Values estimated by a neural network for real and hypothetical materials:

Au alloyed with Pt (T = 900 K) by ML-r2SCAN => grain-boundary segregation free energy ΔG_seg -0.1 eV
Mo alloyed with Te (T = 400 K) by ML-r2SCAN => grain-boundary segregation free energy ΔG_seg -1.4 eV
K in Rh at 600 K by ML-r2SCAN => grain-boundary segregation free energy ΔG_seg -1.7 eV
Ti alloyed with In (T = 500 K) by ML-r2SCAN => grain-boundary segregation free energy ΔG_seg -0.2 eV
Cu alloyed with Li (T = 450 K) by ML-r2SCAN => grain-boundary segregation free energy ΔG_seg -0.3 eV
Cu alloyed with Li (T = 400 K) by ML-r2SCAN => grain-boundary segregation free energy ΔG_seg -0.3 eV
Ni alloyed with C (T = 500 K) by ML-r2SCAN => grain-boundary segregation free energy ΔG_seg -0.8 eV
Mn in Ti at 550 K by ML-r2SCAN => grain-boundary segregation free energy ΔG_seg -0.2 eV
Cu alloyed with Hg (T = 500 K) by ML-r2SCAN => grain-boundary segregation free energy ΔG_seg -0.5 eV
Al alloyed with Ta (T = 400 K) by ML-r2SCAN => grain-boundary segregation free energy ΔG_seg -0.3 eV
Al alloyed with N (T = 550 K) by ML-r2SCAN => grain-boundary segregation free energy ΔG_seg -0.4 eV
C in Ni at 850 K by ML-r2SCAN => grain-boundary segregation free energy ΔG_seg -0.8 eV
B dissolved in Co (hcp) at 800 K by ML-r2SCAN => grain-boundary segregation free energy ΔG_seg -1.3 eV
Cu alloyed with O (T = 750 K) by ML-r2SCAN => grain-boundary segregation free energy ΔG_seg -0.8 eV
Pt in Co at 700 K by ML-r2SCAN => grain-boundary segregation free energy ΔG_seg -0.3 eV
Ta alloyed with Hg (T = 400 K) by ML-r2SCAN => grain-boundary segregation free energy ΔG_seg -0.5 eV
Mo alloyed with Co (T = 600 K) by ML-r2SCAN => grain-boundary segregation free energy ΔG_seg -1.1 eV
Ru alloyed with B (T = 900 K) by ML-r2SCAN => grain-boundary segregation free energy ΔG_seg -1.6 eV
Ag alloyed with Na (T = 850 K) by ML-r2SCAN => grain-boundary segregation free energy ΔG_seg -0.2 eV
Zn in Ag at 900 K by ML-r2SCAN => grain-boundary segregation free energy ΔG_seg -0.1 eV
Cu alloyed with Tc (T = 450 K) by ML-r2SCAN => grain-boundary segregation free energy ΔG_seg -0.3 eV
O in Ru at 600 K by ML-r2SCAN => grain-boundary segregation free energy ΔG_seg -1.5 eV
I in Cu at 450 K by ML-r2SCAN => grain-boundary segregation free energy ΔG_seg -1.3 eV
W alloyed with Ba (T = 750 K) by ML-r2SCAN => grain-boundary segregation free energy ΔG_seg -3.1 eV